Output of a DFT surrogate (not calculations).

compound & symmetry & system & method & valence band maximum below the vacuum level [eV] \\
\hline
SrEuVSiO₇ & P-1 & (0 1 1) slab, from the bulk band edges & ML-DFT-HSE06 & 7.67 \\
BaMnP2O7 & P21/c & (011) surface, from the bulk band edges & ML-r2SCAN+U & 4.89 \\
monoclinic LaAc(BO$_{3}$)$_{2}$ (021) surface & C2/c & from the bulk band edges & ML-DFT-HSE06 & 7.00 \\
tetragonal germanium disulfide (101) surface & I$\bar{4}$2d & from the bulk band edges & ML-DFT-HSE06 & 7.08 \\